Surrogate-model predictions

carbon (Fd-3m, No. 227), N_i-Co_C complex by estimated DFT-HSE06 (remark: shallow levels aren't counted) => transition level above valence band (+1/0) 1.15 eV
c-silicon, Ni_i-Pd_Si complex by surrogate DFT-HSE06 (remark: shallow levels aren't counted) => transition level above valence band (+1/0) 0.27 eV
HfSiO4 (I41/amd), Al on Si's site next to Sn on Hf's site by ML-estimated DFT-HSE06 (remark: shallow levels aren't counted) => transition level above valence band (+1/0) 0.19 eV
zinc-blende AlAs (F-43m), P on As's site next to interstitial Co by ML-DFT-HSE06 (remark: shallow levels aren't counted) => transition level above valence band (+1/0) 1.92 eV
3C-silicon carbide, N_i-B_C complex by surrogate DFT-HSE06 (remark: shallow levels aren't counted) => transition level above valence band (+1/0) 1.28 eV
monoclinic zirconium oxide (P21/c, No. 14), Ti_Zr-Cu_Zr complex by estimated DFT-HSE06 (remark: shallow levels aren't counted) => transition level above valence band (-1/-2) 1.99 eV
h-boron nitride, Hf_B-B_N complex by estimated DFT-HSE06 (remark: shallow levels aren't counted) => transition level above valence band (+3/+1) 0.43 eV
α-Al2O3 (R-3c), La on Al's site next to interstitial Li by ML-DFT-HSE06 (remark: shallow levels aren't counted) => transition level above valence band (+2/+1) 0.58 eV
baddeleyite-type hafnium dioxide, Ta_Hf-Nb_Hf complex by estimated DFT-HSE06 (remark: shallow levels aren't counted) => transition level above valence band (0/-1) 4.75 eV
zinc-blende CdTe (F-43m), Br on Te's site next to Re on Cd's site by ML-estimated DFT-HSE06 (remark: shallow levels aren't counted) => transition level above valence band (+1/0) 1.35 eV
α-quartz SiO2 (P3221), interstitial Fe next to interstitial Li by ML-estimated DFT-HSE06 (remark: shallow levels aren't counted) => transition level above valence band (+1/-1) 6.43 eV
rutile GeO2 (P42/mnm), Na on Ge's site next to a vacancy of Ge by ML-DFT-HSE06 (remark: shallow levels aren't counted) => transition level above valence band (-3/-5) 2.73 eV
w-aluminum nitride, Hf_Al-As_N complex by surrogate DFT-HSE06 (remark: shallow levels aren't counted) => transition level above valence band (+2/+1) 0.74 eV
anatase (titania), C_i-Si_Ti complex by surrogate DFT-HSE06 (remark: shallow levels aren't counted) => transition level above valence band (+2/+1) 3.52 eV
beta-Si3N4 (P63/m), C on N's site next to Na on Si's site by ML-estimated DFT-HSE06 (remark: shallow levels aren't counted) => transition level above valence band (+3/+2) 0.09 eV
c-boron arsenide, Si_As-Cl_As complex by ML-estimated DFT-HSE06 (remark: shallow levels aren't counted) => transition level above valence band (0/-1) 1.6 eV
zinc-blende ZnSe (F-43m, No. 216), Sb_Zn-Al_Zn complex by ML-DFT-HSE06 (remark: shallow levels aren't counted) => transition level above valence band (+1/0) 1.67 eV
C-type yttrium(III) oxide, Se_O-Ge_Y complex by estimated DFT-HSE06 (remark: shallow levels aren't counted) => transition level above valence band (+5/+4) 0.21 eV
2H-tungsten diselenide (P63/mmc, No. 194), Cl_i-Ti_W complex by ML-DFT-HSE06 (remark: shallow levels aren't counted) => transition level above valence band (0/-1) 0.31 eV
β-gallia, Sn_Ga-Si_O complex by ML-estimated DFT-HSE06 (remark: shallow levels aren't counted) => transition level above valence band (0/-1) 3.08 eV
wurtzite gallium(III) nitride, N_i-Hf_Ga complex by surrogate DFT-HSE06 (remark: shallow levels aren't counted) => transition level above valence band (+2/+1) 0.93 eV
zinc-blende indium(III) phosphide (F-43m, No. 216), In_i-Fe_i complex by ML-DFT-HSE06 (remark: shallow levels aren't counted) => transition level above valence band (+4/+3) 0.01 eV
ordered Hf0.5Zr0.5O2 (Pc, No. 7), Y_Zr-Na_Zr complex, an ordered alloy by surrogate DFT-HSE06 (remark: shallow levels aren't counted) => transition level above valence band (-2/-4) 1.82 eV
zinc-blende GaAs (F-43m), Hf on Ga's site next to O on As's site by ML-estimated DFT-HSE06 (remark: shallow levels aren't counted) => transition level above valence band (+2/0) 0.43 eV
cassiterite (stannic oxide), Na_i-Co_i complex by estimated DFT-HSE06 (remark: shallow levels aren't counted) => transition level above valence band (+3/+2) 1.68 eV
cubic scandium(III) oxide, Li_Sc-Ca_Sc complex by estimated DFT-HSE06 (remark: shallow levels aren't counted) => transition level above valence band (+1/0) 0.56 eV
bixbyite indium sesquioxide, Re_In-Ge_In complex by ML-predicted DFT-HSE06 (remark: shallow levels aren't counted) => transition level above valence band (+5/+4) 0.99 eV
fluorite calcium fluoride, Ga_Ca-C_Ca complex by estimated DFT-HSE06 (remark: shallow levels aren't counted) => transition level above valence band (+3/+1) 4.73 eV
B4 zinc(II) oxide, Zn_i-Ti_Zn complex by ML-estimated DFT-HSE06 (remark: shallow levels aren't counted) => transition level above valence band (+4/+3) 1.42 eV
rock-salt magnesia, C_i-V_O complex by ML-estimated DFT-HSE06 (remark: shallow levels aren't counted) => transition level above valence band (+1/0) 3.77 eV
2H-molybdenum(IV) sulfide (P63/mmc, No. 194), Be_i-Fe_Mo complex by estimated DFT-HSE06 (remark: shallow levels aren't counted) => transition level above valence band (+1/0) 1.14 eV